# A fitted model's guesses for materials that may not exist

triclinic BaBiO(PO4) (P-1) was studied in ML-r2SCAN meta-GGA, where its hole density of states mass equals 4.7 m_e.

monoclinic NaUSiO5 (C2/c) was studied in ML-r2SCAN+U, where its hole density of states mass equals 43 m_e.

Within ML-r2SCAN meta-GGA, monoclinic Cu4MnSi2Se7 (C2) is found to have a hole density of states mass of 1.61 m_e.

Within ML-r2SCAN+rVV10, cubic RbPaS3 (Pm-3m) is found to have a hole density of states mass of 2.78 m_e.

Within ML-r2SCAN+U+rVV10, triclinic C12H16I3InMnO15 (P1) is found to have a hole density of states mass of 8.7 m_e.

monoclinic Pr3Mn3CrGe2O15 (P21/c) was studied in ML-r2SCAN+U, where its hole density of states mass equals 5.2 m_e.

triclinic Mg2Cr3O8 (P-1) was studied in ML-r2SCAN+U, where its hole density of states mass equals 4.3 m_e.

Within ML-r2SCAN+rVV10, Ag2MgSiS4 (I-42m) is found to have a hole density of states mass of 3.01 m_e.

Within ML-r2SCAN+U, monoclinic CaVCo2Cu15O20 (P21) is found to have a hole density of states mass of 4.5 m_e.

Within ML-r2SCAN+rVV10, triclinic C26F42Mn2 (P-1) is found to have a hole density of states mass of 12.9 m_e.

Within ML-r2SCAN+rVV10, rhombohedral Tl3Sc3US8 (R-3m) is found to have a hole density of states mass of 6.5 m_e.

Within ML-r2SCAN meta-GGA, monoclinic BaTc(PO4)2 (C2/m) is found to have a hole density of states mass of 7.9 m_e.

Within ML-r2SCAN+U, RbCuFe(NbO4)2 (P21/c) is found to have a hole density of states mass of 12.5 m_e.

Within ML-r2SCAN+U, KFe4Si3O12 (P-1) is found to have a hole density of states mass of 14.2 m_e.

monoclinic Ag2Zn2TeO6 (C2) was studied in ML-r2SCAN+U, where its hole density of states mass equals 3.28 m_e.

tetragonal ZnGaAlGeP4 (I-4) was studied in ML-r2SCAN+rVV10, where its hole density of states mass equals 1.16 m_e.

Within ML-r2SCAN+U, monoclinic GaCuNiTeF11 (Cc) is found to have a hole density of states mass of 9.0 m_e.

Within ML-r2SCAN meta-GGA, monoclinic Ra2Mg5Si8O22(OH)2 (C2/m) is found to have a hole density of states mass of 7.8 m_e.

Within ML-r2SCAN+rVV10, trigonal CsRbPrSc3Te7 (P3) is found to have a hole density of states mass of 0.91 m_e.

Within ML-r2SCAN meta-GGA, tetragonal Hf2FePdBi2 (I-42d) is found to have a hole density of states mass of 3.81 m_e.

Within ML-r2SCAN meta-GGA, trigonal NaKPtF6 (P-31c) is found to have a hole density of states mass of 27.3 m_e.

Within ML-r2SCAN+rVV10, Na3Ba3Sb2P (I4/mmm) is found to have a hole density of states mass of 0.75 m_e.

Within ML-r2SCAN meta-GGA, Cs3Na2TlCd4F14 (I4/mmm) is found to have a hole density of states mass of 4.5 m_e.

Within ML-r2SCAN+rVV10, monoclinic Ca2MgTeO6 (P21/c) is found to have a hole density of states mass of 8.6 m_e.